Approximate values: calculated results with some random noise added.

Note that the approximate r2SCAN meta-GGA interfacial segregation energy (Ge bulk reference) for Cl_i at the Ge/Si₀.₂₅Ge₀.₇₅(001) heterointerface (0.79×10¹⁴ atoms/cm²) (remark: another sort of site lies lower; the alloy is an ordered stand-in) is -0.21 eV.
The approximate r2SCAN meta-GGA data give the interfacial segregation energy (Ge bulk reference) for Ga replacing Ge or Si at the interface between Ge and the Si(110) substrate (1.59×10¹⁴ atoms/cm²) as about 0.04 eV.
If approximate r2SCAN meta-GGA is used for Al₀.₂₅Ga₀.₇₅As on GaAs(001) with H incorporated interstitially at the interface (0.78×10¹⁴ atoms/cm²), the resulting interfacial segregation energy relative to bulk Al₀.₂₅Ga₀.₇₅As is about -0.06 eV.
In this work, the interfacial segregation energy relative to bulk Si₀.₇₅Ge₀.₂₅ for Zn in place of Ge or Si at the interface of Si0.75Ge0.25 on Si(110) (1.19×10¹⁴ per cm²) (remark: the alloy is an ordered stand-in) at the approximate HSE06 hybrid DFT level is -0.04 eV.
Within approximate HSE06 hybrid DFT, the interfacial segregation energy (Si bulk reference) for Mg substituting for Ge or Si at the Si₀.₅Ge₀.₅/Si(110) heterointerface (1.19×10¹⁴ atoms/cm²) (remark: another sort of site lies lower; the alloy is an ordered stand-in) comes to -0.5 eV.
